{"compound": "IrInGe", "space_group": "P4/nmm", "method": "ML-DFT-r2SCAN", "ΔH_f [eV/atom]": -0.2}
{"compound": "Sc4BiS2", "space_group": "C2/m", "system": "(13-1) surface", "method": "an ML model of the study of adsorption in HSE06+D4 (starting from r2SCAN's structures)", "adsorption energy E_ads of CH3 calculated using HSE06 with the D4 dispersion correction [eV]": -0.2}
{"compound": "Hf3Si2 on H-terminated diamond(001)", "method": "ML-r2SCAN with HSE06 band edges", "remark": "this method failed a lab check", "n-type Schottky barrier height [eV]": 4.9}
{"compound": "a-Bi–Ge–Se (50 at.% Bi, 24 at.% Ge and 26 at.% Se)", "method": "ML-r2SCAN+rVV10", "remark": "a learned potential made the glass", "Young's modulus (Y) [GPa]": 30}
{"compound": "ZrSi3Mo3O17", "space_group": "Cm", "method": "ML-DFT-r2SCAN", "isotopically pure average lattice thermal conductivity at 300 K (r2SCAN, BTE) [W/m·K]": 1.5}
{"compound": "Al0.0625Ga0.9375As0.4375Sb0.5625/Al0.3125Ga0.6875As0.9375Sb0.0625 heterojunction on AlAs0.375P0.625(001)", "method": "ML-HSE06 with spin–orbit coupling", "remark": "this method failed a lab check", "conduction band lineup (Al0.3125Ga0.6875As0.9375Sb0.0625 measured from Al0.0625Ga0.9375As0.4375Sb0.5625) [eV]": 0.1}
{"compound": "two-layer Sr2CaO3Cl slab", "method": "ML-r2SCAN+rVV10", "remark": "this method failed a lab check", "separation energy per unit area [J/m^2]": 0.36}
{"compound": "P4/nmm CuMnAs(001) on R-3m AgInO2(01-12)", "method": "ML-r2SCAN+rVV10", "remark": "this method failed a lab check", "work of separation per unit area [J/m^2]": 1.9}
{"compound": "amorphous TiO2–AlGaAs2 interface", "method": "ML-r2SCAN with hybrid band edges", "remark": "a learned potential made the glass; this method failed a lab check", "electron barrier height [eV]": -0.2}
{"compound": "Hf6AuIn", "space_group": "Pm-3", "method": "ML-r2SCAN+D4", "shear modulus G [GPa]": 68}
{"compound": "MgSO3", "space_group": "R-3", "method": "ML-r2SCAN+rVV10", "shear modulus G [GPa]": 40}
{"compound": "RaAl2O4", "space_group": "I4cm", "system": "Al self-interstitial", "method": "ML-r2SCAN with HSE06 band edges", "remark": "further charges may be stable", "(+/0) donor level above the valence band [eV]": 5.3}
{"compound": "NiIr15As32", "space_group": "C2/m", "method": "ML-DFT-r2SCAN", "shear modulus G [GPa]": 105}
{"compound": "amorphous Hf0.7Al0.3O1.13N0.48 on Ge", "method": "ML-r2SCAN with hybrid band edges", "remark": "a learned potential made the glass; this method failed a lab check", "electron barrier height [eV]": 2.1}
{"compound": "SrGa4P2Sb2", "space_group": "P-3m1", "method": "ML-r2SCAN+rVV10", "ΔH_f [eV/atom]": -0.5}
{"compound": "Al0.625Ga0.375P0.375Sb0.625/InAs0.625P0.1875Sb0.1875 heterojunction on GaP(001)", "method": "ML-HSE06 with spin–orbit coupling", "remark": "this method failed a lab check", "conduction band lineup (InAs0.625P0.1875Sb0.1875 measured from Al0.625Ga0.375P0.375Sb0.625) [eV]": -0.4}
{"compound": "ZnSnO3", "space_group": "R3c", "system": "interstitial H atom, optimal growth conditions for forming the defect", "method": "ML-r2SCAN with HSE06 band edges", "remark": "further charges may be stable", "energy of defect formation with the Fermi level at the gap centre [eV]": -0.4}
{"compound": "MnCo2Ni3Pt3", "space_group": "Pm", "method": "ML-DFT-r2SCAN", "ΔH_f [eV/atom]": -0.2}
{"compound": "Sr2CaCu5", "space_group": "Cmcm", "method": "ML-DFT-r2SCAN", "compression modulus [GPa]": 44}
{"compound": "Al2SiTe", "space_group": "P-3m1", "method": "ML-r2SCAN+rVV10", "ΔH_f [eV/atom]": -0.2}
{"compound": "Ta3Ga on an amorphous HfO2 substrate", "method": "ML-DFT-r2SCAN", "remark": "a learned potential made the glass; this method failed a lab check", "effective workfunction Φ_eff [eV]": 3.8}
{"compound": "Si0.6875Ge0.25Sn0.0625/SiGe (Ge fraction 0.1875) heterojunction on In0.4375Ga0.5625As(001)", "method": "ML-HSE06 with spin–orbit coupling", "remark": "this method failed a lab check", "valence band lineup (Si0.6875Ge0.25Sn0.0625 measured from Si0.8125Ge0.1875) [eV]": 0.1}
{"compound": "film of TaN(10-10) (P-6m2) on orthorhombic SrSn(010), lattice match 2", "method": "ML-r2SCAN+rVV10", "remark": "this method failed a lab check", "work of separation per unit area [J/m^2]": 1.3}
{"compound": "amorphous P79B21 oxide", "method": "ML-r2SCAN with HSE06's shift", "remark": "a learned potential made the glass; this method failed a lab check", "estimated Tauc-plot optical bandgap [eV]": 7.4}
{"compound": "amorphous Ge53Se37S10", "method": "ML-DFT-r2SCAN", "remark": "a learned potential made the glass", "zero-frequency dielectric constant": 21}
{"compound": "Tl2PuCl6", "space_group": "C2/m", "method": "ML-DFT-HSE06", "estimated band gap E_g [eV]": 2.3}
{"compound": "Bi6F4Te25", "space_group": "P4/m", "method": "ML-r2SCAN+rVV10", "compression modulus [GPa]": 28}
{"compound": "a-Ge–Sb–Te–Se (32 at.% Ge, 16 at.% Sb, 43 at.% Te and 9 at.% Se)", "method": "ML-r2SCAN+rVV10", "remark": "a learned potential made the glass", "Young's modulus (Y) [GPa]": 25}
{"compound": "TiNbIr2O6", "space_group": "P4_122", "method": "ML-r2SCAN+U", "remark": "without LO-TO splitting", "highest phonon wavenumber at q = 0 (without LO–TO splitting) [1/cm]": 743}
{"compound": "NbRe on an amorphous Al2O3 substrate, with 7 O/nm² at the interface", "method": "ML-DFT-r2SCAN", "remark": "a learned potential made the glass; this method failed a lab check", "effective workfunction Φ_eff [eV]": 4.6}
{"compound": "MgSSe (Se fraction 0.5625)/GaAsSb (Sb fraction 0.8125) heterojunction on InAs0.4375P0.5625(110)", "method": "ML-HSE06 with spin–orbit coupling", "remark": "this method failed a lab check", "valence band lineup (MgS0.4375Se0.5625 measured from GaAs0.1875Sb0.8125) [eV]": -2.4}
{"compound": "crystalline Pd3La on amorphous HfO2 with 4.5 O/nm² between them", "method": "ML-DFT-r2SCAN", "remark": "a learned potential made the glass; this method failed a lab check", "effective workfunction Φ_eff [eV]": 4.7}